Machine-learning estimates for materials that may not exist:

formula & symmetry & system & theory & remark & result \\
\hline
Ni2AgSn2Pd3 & R3m & (10-14) surface & ML-r²SCAN & - & work function 4.51 eV \\
CsNaZrSe$_{3}$ & Cmcm & - & ML-r2SCAN+rVV10 & - & hole mass 0.74 m_e \\
non-crystalline Te$_{24}$Se$_{76}$ & - & - & ML-r2SCAN+rVV10 & a learned potential made the glass & Young's modulus 14.1 GPa \\
ScCo4P2 & P42/mnm & (001) surface & ML-r²SCAN & - & surface energy 2.15 J/m2 \\
non-crystalline Ge$_{7}$Ga$_{6}$Se$_{52}$S$_{35}$ & - & - & an ML model of a learned potential & - & density 3.41 g/cm³ \\
Ba$_{2}$NpSe$_{4}$(1 1 0) slab & Pbam & - & ML-r²SCAN & - & surface energy 0.49 J/m2 \\
non-crystalline Ge$_{14}$Hf$_{63}$Se$_{23}$ & - & - & ML-r2SCAN with HSE06's shift & a learned potential made the glass; this method failed a lab check & predicted Tauc gap 2.67 eV \\
Y$_{12}$Sc$_{4}$Si$_{4}$Pt$_{9}$Rh$_{3}$ & Cm & - & ML-r²SCAN & - & shear modulus 42.4 GPa \\